Rough figures, taken from calculations and perturbed at random

c-BN, S_N-Si_B | approximate HSE06 | binding energy of the complex (energy cost of separating the pair) for (S_N-Si_B)^{0} formed from S_N^{+} + Si_B^{-} 0.61 eV